# Properties predicted by machine learning (not calculations)

SrRbKO2 (space group No. 166), vacancy on the Rb sublattice (V_Rb) by ML-HSE06 hybrid DFT (remark: further charges may be stable) => (-1/0) charge transition level above the VBM 0.61 eV
GaSe (space group P-6m2), I on Se's site by ML-DD-RSH-CAM (remark: further charges may be stable) => (-1/0) charge transition level above the VBM 1.77 eV
Ge3Sn7O20 (space group Cmmm), Ga on Ge's site by ML-DD-RSH-CAM (remark: further charges may be stable) => (-1/0) charge transition level above the VBM 1.68 eV
Ag3Dy2SbSe7 (space group No. 31), P substituting for Se (P_Se) by ML-r2SCAN with HSE06 band edges (remark: further charges may be stable; 4f levels left out) => (-1/0) charge transition level above the VBM 0.29 eV
ScBO3 (space group No. 62), vacancy on the O sublattice (V_O) by ML-DD-RSH-CAM (remark: further charges may be stable) => (-1/0) charge transition level above the VBM 7.11 eV
Ga2S3 (space group No. 44), Mg substituting for Ga (Mg_Ga) by ML-HSE06 hybrid DFT (remark: further charges may be stable) => (-1/0) charge transition level above the VBM 0.61 eV
SiO2 (space group No. 154), P substituting for Si (P_Si) by ML-HSE06 hybrid DFT (remark: further charges may be stable) => (-1/0) charge transition level above the VBM 6.21 eV
chalcopyrite AlGaN2, Mn substituting for Ga (Mn_Ga) by ML-r2SCAN with HSE06 band edges (remark: further charges may be stable) => (-1/0) charge transition level above the VBM 2.34 eV
SrSO4 (space group Pnma), Li on Sr's site by ML-r2SCAN with HSE06 band edges (remark: further charges may be stable) => (-1/0) charge transition level above the VBM 1.58 eV
Na2CsBO3 (space group No. 59), B self-interstitial (B_i) by ML-r2SCAN with HSE06 band edges (remark: further charges may be stable) => (-1/0) charge transition level above the VBM 4.25 eV
AlInP2 (space group No. 160), Hg substituting for P (Hg_P) by ML-r2SCAN with HSE06 band edges (remark: further charges may be stable) => (-1/0) charge transition level above the VBM 1.27 eV
Sb2O2S (space group No. 166), C substituting for O (C_O) by ML-r2SCAN+rVV10 with HSE06 band edges (remark: further charges may be stable) => (-1/0) charge transition level above the VBM 0.48 eV
Na3GaO3 (space group I-43m), Ga vacancy by ML-r2SCAN with HSE06 band edges (remark: further charges may be stable) => (-1/0) charge transition level above the VBM 2.12 eV
CsNa2Cd6Ga3Se12 (space group P-1), Ga vacancy by ML-r2SCAN+rVV10 with HSE06 band edges (remark: further charges may be stable) => (-1/0) charge transition level above the VBM 0.95 eV
PbCaRbF7 (space group No. 63), Rb-on-F antisite (Rb_F) by ML-r2SCAN with HSE06 band edges (remark: further charges may be stable) => (-1/0) charge transition level above the VBM 4.45 eV
MoSrO4 (space group No. 88), Ni substituting for O (Ni_O) by ML-r2SCAN with HSE06 band edges (remark: further charges may be stable) => (-1/0) charge transition level above the VBM 4.38 eV